Surrogate-model predictions

* monoclinic HfO2 (space group P21/c), nearest-neighbor Ti_Hf–Hf_O pair: surrogate hybrid DFT (HSE06) E_bind (Hf_O^4+ + Ti_Hf^0 -> (Hf_O–Ti_Hf)^4+, positive = bound) 1.45 eV
* 3C-SiC (space group F-43m), B on Si's site next to In on Si's site: estimated hybrid DFT (HSE06) E_bind (Fermi level at the valence band maximum, positive = bound) 0.78 eV
* α-GaN, nearest-neighbor Li_i–C_i pair: ML-estimated hybrid DFT (HSE06) E_bind (C_i^- + Li_i^+ + e⁻ -> (C_i–Li_i)^-, positive = bound) 1.34 eV
* diamond cubic Si (space group Fd-3m), vanadium (V, which isn't a vacancy) on Si's site next to interstitial vanadium (V, which isn't a vacancy): estimated hybrid DFT (HSE06) E_bind (vanadium_Si^0 + vanadium_i^+ -> (vanadium_Si–vanadium_i)^+, positive = bound) 1.21 eV